Estimates, from a fitted model

For each compound: ML-estimated refractive index n; ML-estimated band gap [electron volts]; ML-estimated average atomic volume [Å³]
FeK4(IO)2 1.75 2.6 28
K2CaSiO4 1.60 5.5 15.5
Rb2Ni2S3O12 1.61 4.3 13.5
monoclinic Ba2Mg3Cl10 (No. 12) 1.66 7.4 26
Cs8Ho4OsBr24 1.81 2.3 36
Ba3Ti2Al2H12O16 1.77 4.0 10.4
NaBSi2O6 1.57 7.6 11.0
Ca5P3O12I 1.71 6.1 13.7
KHfF5 1.43 9.3 14.5
Gd0.85La0.15CoO2.968 2.52 1.4 10.8
TlCr2Pb2Br5Cl6 2.18 2.0 28
Ba3Ga2H12O12 1.65 5.1 10.7
Cr2Re3O10 2.67 0.37 10.3
Pb0.3312Ba0.2208Cd0.273Sr0.175F2 1.61 5.6 15.8
Rb2HgBr4 1.72 3.3 38
Ge0.53Ca0.47S 2.71 2.0 23
K2Cr3Cd2O12 1.92 2.3 15.6
Pr3Rh5O12 2.68 1.6 12.2
NaGaH2CO5 1.58 5.7 10.1
AgH5C2S2O3 1.87 3.5 11.7
CsTl0.89Cl2.25O0.75 1.74 2.8 30
LuCu4B2.85Bi0.15O10 1.96 2.4 10.8
Tl2SnBr6 2.09 2.8 32
CsScW2O8 1.77 4.4 18.8
Fe2NiAs2H2S10 2.72 1.3 19.3
LiHgCl3(H2O)2 1.68 4.2 14.8
tetragonal CuClBr (No. 129) 2.39 1.8 24
N2H8PdF6 1.49 3.6 8.9
Na3ZnPCO7 1.55 5.5 11.9
Al0.9Ga0.1N 2.12 5.7 10.6
CsAlZrO4 1.76 5.8 16.9
Mg0.0532Ba0.0028Hf0.056Al0.888N 2.16 5.4 10.9